{"formula": "amorphous Si0.61Al0.18B0.11Zr0.1O1.443N0.275", "xc": "ML-r²SCAN+rVV10", "remark": "a learned potential made the glass", "Young's modulus [GPa]": 91}
{"formula": "amorphous Al0.64Si0.32B0.04O1.334N0.217", "xc": "ML-r²SCAN+rVV10", "remark": "a learned potential made the glass", "Young's modulus [GPa]": 136}
{"formula": "amorphous Bi56Al31Zr13 oxide", "xc": "ML-r²SCAN+rVV10", "remark": "a learned potential made the glass", "Young's modulus [GPa]": 68}
{"formula": "amorphous Si50Al33Ge17 oxynitride with 50% N", "xc": "ML-r²SCAN+rVV10", "remark": "a learned potential made the glass", "Young's modulus [GPa]": 163}